Neural-network predictions for real and hypothetical materials (not calculations):

When RaIn4Se7 (Pmn21) is calculated with ML-r²SCAN, the electronic permittivity by r2SCAN is 6.1.
When Ni₂₇Si₂₆Zn (Pm3̄m) is calculated with ML-r²SCAN, the bulk modulus is 190 GPa.